ML estimates for materials that may not exist:

compound & space group & system & method & remark & result \\
\hline
bilayer YTe2Se & - & - & ML-r2SCAN+rVV10 & this method failed a lab check & energy per unit area required to separate the layers 0.39 J m-2 \\
BaTiO3/BaHf0.25Ti0.75O3 heterojunction on SrHf0.5Sn0.5O3(001) & - & - & an ML model of a dielectric-dependent hybrid + SOC & this method failed a lab check & conduction band offset E_c(BaHf0.25Ti0.75O3) − E_c(BaTiO3) 0.0 eV \\
amorphous Al2O3-SiO2-SrO (molar ratio 29:37.4:33.5) & - & - & ML-r²SCAN & a learned potential made the glass & per-atom formation energy -3.2 eV atom⁻¹ \\
S53W26 & #1 & temperature: 300 & ML-r2SCAN+rVV10 & - & average lattice thermal conductivity κ_L at room temperature without isotope scattering (Boltzmann transport equation, r2SCAN) 42 W/m·K \\
a-TmYP2 gate dielectric on GaN & - & - & ML-r2SCAN with hybrid band edges & a learned potential made the glass; this method failed a lab check; 4f levels left out & electron tunneling barrier 0.6 eV \\
AuCu3Ti & #63 & - & ML-r²SCAN & - & ΔE_f -0.1 eV atom⁻¹ \\
Ge3Hf5Os & #193 & - & ML-r²SCAN & - & shear modulus of elasticity 64 GPa \\
ZnAl2Se4(100)/MoO3(100) interface & - & - & ML-r2SCAN+rVV10 & this method failed a lab check & work per unit area to separate the interface into two free surfaces 0.1 J m-2 \\
CaMn2O6Sn & #146 & - & ML-r2SCAN+U and HSE06 & - & static relative permittivity 15 \\
amorphous Al35Te31Se27S7 & - & - & ML-r²SCAN & a learned potential made the glass & static dielectric constant 11 \\
Pd(111) on Zr-ended Zr2SnC(0001) (211 MAX structure) & - & - & ML-r2SCAN+rVV10 & this method failed a lab check & reversible work per unit area to separate the interface into two free surfaces 5.4 J m-2 \\
RuAsS & Pmn21 & - & ML-r²SCAN & - & estimated bandgap energy 0.0 eV \\
B3CuLaO14Ta3 & #1 & - & ML-HSE & - & static relative permittivity 22 \\
amorphous Nd0.6Si0.4O1.03N0.44 on GaN & - & - & ML-r2SCAN with hybrid band edges & a learned potential made the glass; this method failed a lab check; 4f levels left out & electron tunneling barrier 1.7 eV \\
SrGeTeO6(11-22)/Cu3VSe4(110) heterojunction & - & - & ML-r2SCAN+rVV10 with HSE06 band edges & - & valence band offset E_v(SrGeTeO6) − E_v(Cu3VSe4) -3.3 eV \\
Ti2Pd3 contact to InGaAs2(001) & - & - & ML-r²SCAN & - & specific interface energy γ_i 0.4 J m-2 \\
In5NbTi6 & #65 & - & ML-r²SCAN & - & estimated bandgap energy 0.0 eV \\
amorphous Ga62S38 & - & - & an ML model of a learned potential & - & density 4.0 g/cm3 \\
MnNi4Zn3(110) & #139 & - & ML-r²SCAN & - & WF 4.5 eV \\
Rb3Nb(SiO4)2 & P-3m1 & - & ML-r²SCAN & - & electron band mass 1.5 mₑ \\
Al2BeS4 & #29 & - & ML-r2SCAN, quasi-harmonic to first order & - & mean linear thermal expansion coefficient at room temperature from r2SCAN 7 ×10⁻⁶ K⁻¹ \\
Ag2O13Ti6(110) & #12 & - & ML-BEEF-vdW, on RPBE's structures & - & energy of adsorption E_ad of hydrogen at the BEEF-vdW level 0.2 eV \\
Al32N31Sb & #215 & - & ML-r²SCAN & - & ε_elec from r2SCAN 4.7 \\
P213 PtAl(110) on Fd-3m MgIn2S4(100) & - & - & ML-r2SCAN+rVV10 & this method failed a lab check & work per unit area to separate the interface into two free surfaces 1.6 J m-2 \\